1. Au2(SeO3)2(SeO4) (Cmc21), Fe on Au's site: ML-r²SCAN+rVV10 with HSE06 band edges (remark: further charges may be stable) transition level ε(0/1+) measured from the VBM 0.89 eV
2. orthorhombic hafnium iridium germanide Hf₂Ir₃Ge(0 1 0) (Cmmm): ML-r2SCAN meta-GGA workfunction 4.56 eV
3. monoclinic C₁₆H₁₆P₂ClMn (Cc): ML-r²SCAN+rVV10 electron band mass 8.9 mₑ
4. SrPd8Hf4 (I4/mmm): ML-r2SCAN meta-GGA plasma energy 3.41 eV